Surrogate-model predictions

| formula | symmetry | case | theory | remark | result |
|---|---|---|---|---|---|
| 3C-SiC | F-43m | Fe atom at an interstitial site beside C replacing a Si atom | surrogate HSE06 | - | complex binding energy, C_Si(0) + Fe_i(+2) → C_Si–Fe_i(+2) 1.87 eV |
| C | Fd-3m | Mg substituting for C adjacent to interstitial Mn | ML-estimated HSE06 | - | binding energy (positive if they attract) (Mg_C(0) + Mn_i(+2) → Mg_C–Mn_i(+2)) 4.09 eV |
| monoclinic HfO2 | P21/c | one Lu atom in place of a host Hf atom next to substitutional Si on the O site | ML-estimated HSE06 | - | stabilization energy of the pair in Lu_Hf(-1) + Si_O(-2) → Lu_Hf–Si_O(-3) -0.49 eV |
| β-Ga2O3 | - | substitutional arsenic on the gallium sublattice next to a V_Ga vacancy | surrogate HSE06 | - | binding energy of the pair in charge state -3 0.43 eV |
| HfZrO4 | Pc | complex of substitutional Ga on the O sublattice and I substituting for O, an ordered alloy | surrogate HSE06 | - | binding energy (positive if they attract) (between neutral defects) 2.98 eV |
| sphalerite ZnTe | - | Al at a site normally held by Zn next to one P atom in place of a host Te atom | estimated HSE06 | - | binding energy in the neutral charge state 2.91 eV |
| α-quartz SiO2 | - | 1NN complex of the F interstitial with Na at a site normally held by Si | estimated HSE06 | - | complex binding energy for total charge -2 1.07 eV |
| h-BN | P63/mmc | interstitial Na adjacent to a single P atom replacing N | ML-predicted HSE06 | - | pair binding energy at total charge -1 2.51 eV |
| m-ZrO2 | - | Mg on the Zr site paired with an extra, interstitial Ni atom | ML-HSE06 | - | binding energy (attraction positive) for Mg_Zr(-2) + Ni_i(+2) → Mg_Zr–Ni_i(0) 1.7 eV |
| WS2 | - | 0 state of interstitially diffusing P, bulk 2H | ML-predicted r2SCAN | - | activation energy for migration 1.04 eV |
| SiGe, ordered as zinc blende (the real alloy is random) | - | In_Si substitution paired with a fluorine interstitial | ML-estimated HSE06 | shallow levels aren't counted | ε(0/-2) referenced to the valence band edge 0.69 eV |
| bixbyite Y2O3 | - | single Hf atom replacing Y adjacent to the S_O substitutional defect | ML-HSE06 | shallow levels aren't counted | +5/+3 thermodynamic level (from VBM) 0.68 eV |